Estimated by a model fitted to DFT

Q: What does ML-estimated HSE give for a Be substitutional on C paired with a Ge substitutional on Si in 4H-carborundum in P6₃mc (remark: shallow levels aren't counted)?
A: The ε(-2/-1) − E_v is 1.66 eV.

Q: What does ML-predicted r²SCAN give for B migration by the interstitial mechanism in Si3N4 in P63/m (β-phase, charge 0)?
A: The migration barrier is 1.04 eV.

Task: estimate the ML-estimated HSE result for a Sn substitutional on Ga paired with the Na interstitial in wurtzite gallium(III) nitride.
Answer: association energy (neutral pair from neutral constituents, positive = bound) -0.21 eV

Task: estimate the surrogate HSE result for the Fe interstitial paired with the H interstitial in baddeleyite-type hafnium dioxide (remark: shallow levels aren't counted).
Answer: ε(0/+1) − E_v 3.95 eV

Q: What does estimated HSE give for B on Ga's site next to Ti on Ga's site in β-Ga2O3 in C2/m (remark: shallow levels aren't counted)?
A: The ε(+1/+2) − E_v is 0.29 eV.

Q: What does ML-estimated HSE give for As on O's site next to Sn on Si's site in alpha-quartz SiO2 in P3221 (remark: shallow levels aren't counted)?
A: The ε(+3/+4) − E_v is 0.56 eV.

Task: estimate the ML-predicted HSE result for In on Zn's site next to Te on O's site in wurtzite ZnO in P63mc (remark: shallow levels aren't counted).
Answer: ε(+1/+2) − E_v 0.01 eV

Task: estimate the ML-HSE result for Na on Mg's site next to interstitial Cu in MgO in Fm-3m.
Answer: association energy (neutral pair from neutral constituents, positive = bound) 6.34 eV

Q: What does ML-HSE give for Sᵢ migration in garnet Y₃Al₅O₁₂ (q=0)?
A: The migration barrier is 0.71 eV.

Q: What does estimated r²SCAN give for Pd migration by the interstitial mechanism in Si in Fd-3m (diamond-cubic, charge +1)?
A: The migration barrier is 0.23 eV.

Q: What does ML-estimated HSE give for the F interstitial paired with the N interstitial in zinc blende gallium(III) antimonide?
A: The association energy (Fᵢ⁻¹ + Nᵢ⁻¹ -> (Fᵢ-Nᵢ)⁻², positive = bound) is 0.07 eV.

Task: estimate the estimated r²SCAN result for Sn migration by the interstitial mechanism in Al2O3 in C2/m (θ-phase, charge +2).
Answer: migration barrier 1.23 eV

Q: What does ML-estimated HSE give for a Ba substitutional on Ga paired with a C substitutional on As in zinc blende gallium(III) arsenide in F4̄3m (remark: shallow levels aren't counted)?
A: The ε(-2/-1) − E_v is 0.78 eV.

Q: What does estimated HSE give for a vacant O site paired with the C interstitial in monoclinic zirconium oxide (remark: shallow levels aren't counted)?
A: The ε(-2/-1) − E_v is 4.86 eV.

Q: What does ML-estimated HSE give for a Cu substitutional on Cd paired with a N substitutional on Te in zinc blende cadmium(II) telluride?
A: The association energy (Cu_Cd⁰ + N_Te⁻¹ -> (Cu_Cd-N_Te)⁻¹, positive = bound) is -0.11 eV.

Q: What does ML-predicted r²SCAN give for vacancy-assisted diffusion of substitutional Hf on Ge sites in diamond-cubic germanium (q=-2)?
A: The migration barrier is 1.77 eV.